{"compound": "Pd7 Ta1", "space_group": "Fm-3m", "method": "ML-r2SCAN", "total solar absorptance of an opaque surface [%]": 34}
{"compound": "Ti2O (0001) grown on Be (10-10), coincidence cell 4", "method": "ML-r²SCAN+rVV10", "Φ(film) − Φ(substrate) [eV]": 0.1}
{"compound": "Cs3Ga2Cl9", "space_group": "P63/mmc", "method": "ML-r²SCAN+U+rVV10 shifted to the HSE06 gap", "α at 589 nm (direct transitions only) [per μm]": 0}
{"compound": "Ca3 Mg1 Si8", "space_group": "R3m", "method": "ML-r2SCAN", "reflectance (λ = 550 nm) [%]": 47}
{"compound": "C4H18I2SrN10O2", "space_group": "P-1", "method": "ML-r²SCAN+rVV10 shifted to the HSE06 gap", "long-wavelength refractive index": 1.7}
{"compound": "Ca2HgSe3", "space_group": "Immm", "method": "ML-r²SCAN+rVV10 shifted to the HSE06 gap", "long-wavelength refractive index": 2.7}
{"compound": "Ge1 H1 N1 Sr1", "space_group": "R-3m", "method": "ML-r²SCAN+rVV10 and r²SCAN", "binding energy of the electron polaron [meV]": 48}
{"compound": "N2 Ni8 Rh1", "space_group": "C2/m", "method": "ML-r2SCAN", "V/N [Å³/atom]": 10.2}
{"compound": "BaAg2SiSe3S", "space_group": "P1", "method": "ML-r²SCAN+rVV10", "elastic modulus c66 [GPa]": 19}
{"compound": "Co2 Mn1 O6 Pu1", "space_group": "R3", "method": "ML-r²SCAN+U shifted to the HSE06 gap", "photon energy at which the direct absorption coefficient reaches 1 μm⁻¹ [eV]": 2.0}
{"compound": "Fr2 S6 Th1 U1", "space_group": "Fm-3m", "method": "ML-r²SCAN + spin-orbit coupling", "E_g (r2SCAN+SOC) [eV]": 0.7}
{"compound": "Ba1 Cu1 Zn2", "space_group": "R-3m", "method": "ML-r2SCAN", "reflectance (λ = 650 nm) [%]": 67}
{"compound": "K1 Pa1 Se3", "space_group": "Pm-3m", "method": "ML-r2SCAN", "density of states effective mass for electrons [m0]": 11}
{"compound": "Ca2 Fe3 Ru1", "space_group": "R-3m", "method": "ML-r2SCAN", "magnetisation μ_0M [T]": 0.83}
{"compound": "Pd3 Sr1", "space_group": "R-3m", "method": "ML-r2SCAN", "speed of sound (longitudinal) [km/s]": 4.2}
{"compound": "B9 Cr3 Ga3 Ta2", "space_group": "Pmm2", "method": "ML-r2SCAN", "spin polarization P at the Fermi energy [%]": 0}